Estimates, from a fitted model

Columns: ML-estimated CTE [10⁻⁶/K]; ML-estimated ΔH_f [eV/atom]; ML-estimated Debye θ [kelvins]; ML-estimated volume per atom [Å^3]; ML-estimated thermal conductivity [W/(m K)]
potassium lanthanum tin sulfide (KLaSnS4): 17 -1.48 204 28 1.07
Ti1.79P0.21O3: 10 -3.13 653 10.8 2.78
tungsten hexaiodide: 33 -0.14 104 38 0.85
Fe1.75Ga0.25N0.65O0.27: 11 -0.38 464 10.3 8.6
Sr2Ir0.66Rh0.34O4: 10 -2.27 358 13.7 1.77
cesium cobalt sulfide (Cs2CoS2): 25 -1.09 156 32 1.02
Sr-Ca compound Sr0.6Ca0.4: 22 -0.04 168 51 44.5
ruthenium tungsten oxide (RuWO4): 5.5 -1.71 475 10.9 7.3